{"compound": "Fe5Si(20-23) surface", "space_group": "P63/mmc", "method": "ML-r2SCAN meta-GGA", "E_vac − E_F [eV]": 4.22}
{"compound": "Mo2RbS6Ti(0001) surface", "space_group": "P-62m", "method": "ML-r2SCAN meta-GGA", "E_vac − E_F [eV]": 1.95}